We used a machine-learned model to estimate what the named method would give for every value below; these are not calculations or measurements. Some random noise has been added.

Using ML-estimated HSE06 hybrid DFT, we find that the binding energy (positive = bound) for neutral pair from neutral constituents for substitutional Cu on the Mg site next to a Na interstitial (Cu_Mg–Na_i) in MgO (magnesium oxide) is 6.9 eV.
The ML-estimated HSE06 hybrid DFT functional places the binding energy (positive if they attract) (between neutral defects) for the complex formed by O at an interstitial site and a Bi-on-N substitution ($\mathrm{O_{i}}$–$\mathrm{Bi_{N}}$) in β-silicon nitride (No. 176) at 3.8 eV.
For a pair made of an oxygen self-interstitial and nitrogen at an interstitial site in ferroelectric orthorhombic HfO2, the ML-estimated HSE06 hybrid DFT pair binding energy for neutral pair from neutral constituents (energy released on pairing) is 1.30 eV.
For H on P's site next to interstitial Cl in zinc-blende InP (F-43m), ML-estimated HSE06 hybrid DFT gives the binding energy of the complex (neutral defects, positive means attraction) as 3.01 eV.
The ML-estimated HSE06 hybrid DFT number for the complex binding energy (neutral defects, energy released on pairing) of the Nb–Cl complex (Nb_i–Cl_P) in zinc blende InP (F-43m) is 0.8 eV.
System: a complex of a Ba-for-Zn substitution and a Mo-for-Zn substitution in cubic zinc monosulfide; functional: ML-estimated HSE06 hybrid DFT; pair binding energy (neutral defects, > 0 is attractive): 0.69 eV.
For the Mo_Si-Na_Si complex in 4H-SiC (P6₃mc), ML-estimated HSE06 hybrid DFT gives the binding energy (positive if they attract) (between neutral defects) as 1.23 eV.
